# Surrogate-model predictions for real and hypothetical materials (not first-principles results)

Calculations on Fm-3m AgCl(100) on Cmc21 SrBi2Ta2O9(100) with ML-r2SCAN+rVV10 with HSE06 band edges yield a valence offset (film less substrate) of 1.5 eV.

Calculations on the rhombohedral CuGaO$_{2}$ (01$\bar{1}$2)/rhombohedral Ca$_{2}$PI (10$\bar{1}$4) heterointerface with ML-r2SCAN+rVV10 with HSE06 band edges yield a valence offset (film less substrate) of -0.9 eV.

With ML-r2SCAN+rVV10 with HSE06 band edges, we obtain for Fd-3m C(100) on F-43m TiCoSb(110) a valence offset (film less substrate) of -0.1 eV.

With ML-r2SCAN+rVV10 with HSE06 band edges, we obtain for Pm-3m SrZrO3(100) on Fddd RuAl2(111) a valence offset (film less substrate) of -4.1 eV.

Calculations on Pbam Bi2Al4O9(001) on Amm2 BaTiO3(010), fit 2 with ML-r2SCAN+rVV10 with HSE06 band edges yield a valence offset (film less substrate) of 0.6 eV.

Calculations on the orthorhombic Al$_{4}$CO$_{4}$ (010)/cubic ZnSe (110) heterointerface with ML-r2SCAN+rVV10 with HSE06 band edges yield a valence offset (film less substrate) of -2.0 eV.

With ML-r2SCAN+rVV10 with HSE06 band edges, we obtain for the orthorhombic BaZnOS (011)/hexagonal ZnO (10$\bar{1}$0) heterointerface a valence offset (film less substrate) of 1.2 eV.

Calculations on the trigonal BaZnO$_{2}$ (0001)/tetragonal AgAlS$_{2}$ (110) heterointerface with ML-r2SCAN+rVV10 with HSE06 band edges yield a valence offset (film less substrate) of -0.6 eV.

With ML-r2SCAN+rVV10 with HSE06 band edges, we obtain for the cubic ZrO$_{2}$ (110)/hexagonal CaP (10$\bar{1}$0) heterointerface a valence offset (film less substrate) of -3.9 eV.

Calculations on P63/mmc MoS2(0001) on I4mm BaSrTi2O6(110) [perovskite (100)], fit 2 with ML-r2SCAN+rVV10 with HSE06 band edges yield a valence offset (film less substrate) of 1.3 eV.

With ML-r2SCAN+rVV10 with HSE06 band edges, we obtain for the tetragonal Sr$_{3}$SiO$_{5}$ (101)/rhombohedral Ga$_{2}$O$_{3}$ (01$\bar{1}$2) heterointerface a valence offset (film less substrate) of 0.9 eV.

Calculations on the cubic RbCl (100)/SnSe (100) [Pnma] heterointerface with ML-r2SCAN+rVV10 with HSE06 band edges yield a valence offset (film less substrate) of -2.7 eV.